According to ML-DFT-r2SCAN, the neutral point defect Va_F in Cs2HfF6 (P-62m, No. 189) (at the F-rich extreme) has an E_f of 6.52 eV. At the ML-DFT-r2SCAN level, the neutral point defect Va_Ge in GeS (Pnma, No. 62) (at the Ge-rich extreme) shows an E_f of 1.57 eV. According to ML-r²SCAN+rVV10, a neutral Ge vacancy in Sc2GeSe5 (Pmm2) (Ge-rich) has an E_f of 2.23 eV. According to ML-DFT-r2SCAN, the neutral point defect Va_Rb in RbNa2P (P-1, No. 2) (at the Rb-rich extreme) has an E_f of 1.29 eV. According to ML-DFT-r2SCAN, the neutral point defect Va_Rh in Ca3YRhO6 (R-3c, No. 167) (at the Rh-rich extreme) has an E_f of 3.43 eV. According to ML-DFT-r2SCAN, the neutral point defect Va_O in Na2BaO2 (P-3m1, No. 164) (at the O-rich extreme) has an E_f of 5.87 eV. According to ML-DFT-r2SCAN, the neutral point defect Va_Ir in Ir5B2P (I4/mcm, No. 140) (at the Ir-rich extreme) has an E_f of 0.03 eV. At the ML-DFT-r2SCAN level, the neutral point defect Va_S in Ag2CaSiS4 (I-42m, No. 121) (at the S-rich extreme) shows an E_f of 2.41 eV. At the ML-DFT-r2SCAN level, the neutral point defect Va_Ir in Eu2Ir3O9 (I23, No. 197) (at the Ir-rich extreme) shows an E_f of 3.47 eV. At the ML-DFT-r2SCAN level, the neutral point defect Va_C in Cr4C3N (R3m, No. 160) (at the C-rich extreme) shows an E_f of 1.26 eV. At the ML-DFT-r2SCAN level, the neutral point defect Va_O in Ra2TiTaO6 (R-3m, No. 166) (at the O-rich extreme) shows an E_f of 6.46 eV. According to ML-DFT-r2SCAN, a neutral Ag vacancy in Ba6Ag5 (Immm) (Ag-rich) has an E_f of 0.42 eV. At the ML-DFT-r2SCAN level, the neutral point defect Va_O in Zr3Mo4WO21 (P3121, No. 152) (at the O-rich extreme) shows an E_f of 4.36 eV. At the ML-DFT-r2SCAN level, the neutral point defect Va_S in Cu3W3Se2S4 (P-1, No. 2) (at the S-rich extreme) shows an E_f of 3.05 eV. According to ML-DFT-r2SCAN, a neutral N vacancy in Ti12MoW5N16 (I4mm) (N-rich) has an E_f of 0.40 eV. At the ML-DFT-r2SCAN level, the neutral point defect Va_O in Cs2Pb(SeO3)2 (R-3m, No. 166) (at the O-rich extreme) shows an E_f of 2.51 eV. According to ML-DFT-r2SCAN, the neutral point defect Va_Ni in FeNi3 (Pm-3m, No. 221) (at the Ni-rich extreme) has an E_f of 1.83 eV. At the ML-DFT (LDA) level, the neutral point defect Va_Zn in ordered Cd0.2Zn0.8Te (I-4m2, No. 119) (at the Zn-rich extreme) shows an E_f of 2.40 eV. According to ML-DFT-r2SCAN, a neutral Sn vacancy in SnAsGe (Pnma) (Sn-rich) has an E_f of 1.12 eV. According to ML-DFT-r2SCAN, the neutral point defect Va_Sr in Sr2SeO5 (I4mm, No. 107) (at the Sr-rich extreme) has an E_f of 9.18 eV. At the ML-DFT-r2SCAN level, a neutral O vacancy in KAg3GaTa3O12 (P21/m) (O-rich) shows an E_f of 0.31 eV. According to ML-r²SCAN+U, the neutral point defect Va_V in LaVO4 (C2/m, No. 12) (at the V-rich extreme) has an E_f of 12.43 eV. At the ML-DFT-r2SCAN level, the neutral point defect Va_N in GdSc5N6 (C2/m, No. 12) (at the N-rich extreme) shows an E_f of 2.77 eV. At the ML-DFT-r2SCAN level, the neutral point defect Va_Mo in GeMo4Te4Se4 (F-43m, No. 216) (at the Mo-rich extreme) shows an E_f of 2.11 eV. At the ML-DFT-r2SCAN level, the neutral point defect Va_O in Sn4O3 (I41/amd, No. 141) (at the O-rich extreme) shows an E_f of 3.64 eV. At the ML-DFT-r2SCAN level, the neutral point defect Va_Te in Sc6PtTe2 (P-62m, No. 189) (at the Te-rich extreme) shows an E_f of 3.99 eV. According to ML-DFT-r2SCAN, the neutral point defect Va_Ge in Ta3Co8Ge4 (P42/mmc, No. 131) (at the Ge-rich extreme) has an E_f of 1.89 eV. At the ML-DFT-r2SCAN level, the neutral point defect Va_O in BaLa(BO3)2 (R-3, No. 148) (at the O-rich extreme) shows an E_f of 0.14 eV. At the ML-DFT-r2SCAN level, the neutral point defect Va_C in LuTaC2 (P63/mmc, No. 194) (at the C-rich extreme) shows an E_f of 0.61 eV. At the ML-DFT-r2SCAN level, a neutral Ir vacancy in HfIr (Pm-3m) (Ir-rich) shows an E_f of 0.75 eV. According to ML-DFT-r2SCAN, a neutral Mn vacancy in Mn2VSi (Ama2) (Mn-rich) has an E_f of 1.28 eV. According to ML-DFT-r2SCAN, the neutral point defect Va_Hf in Hf2N (I41/amd, No. 141) (at the Hf-rich extreme) has an E_f of 3.53 eV.